{"compound": "phosphorene monolayer in contact with copper(111)", "method": "ML-r²SCAN+rVV10 with HSE06 band edges", "remark": "this method failed a lab check", "n-type Schottky barrier [eV]": 0.46}
{"compound": "monolayer α-In2Se3 (octahedral In down) on WSi2(110)", "method": "ML-r²SCAN+rVV10 with HSE06 band edges", "remark": "this method failed a lab check", "n-type Schottky barrier [eV]": -0.48}
{"compound": "monolayer BiOI on Ti3C2Cl2", "method": "ML-r²SCAN+rVV10 with HSE06 band edges", "remark": "this method failed a lab check", "n-type Schottky barrier [eV]": -0.11}
{"compound": "bismuth oxychloride monolayer in contact with titanium diselenide", "method": "ML-r²SCAN+rVV10 with HSE06 band edges", "remark": "this method failed a lab check", "n-type Schottky barrier [eV]": 0.79}
{"compound": "monolayer BiOBr on Au(110)", "method": "ML-r²SCAN+rVV10 with HSE06 band edges", "remark": "this method failed a lab check", "n-type Schottky barrier [eV]": -0.28}
{"compound": "indium monoselenide monolayer in contact with rhenium(0001)", "method": "ML-r²SCAN+rVV10 with HSE06 band edges", "remark": "this method failed a lab check", "n-type Schottky barrier [eV]": 0.68}
{"compound": "bismuth telluride monolayer in contact with iridium(100)", "method": "ML-r²SCAN+rVV10 with HSE06 band edges", "remark": "this method failed a lab check", "n-type Schottky barrier [eV]": -0.50}
{"compound": "monolayer MoSSe (S side down) on PdBi2", "method": "ML-r²SCAN+rVV10 with HSE06 band edges", "remark": "this method failed a lab check", "n-type Schottky barrier [eV]": 0.19}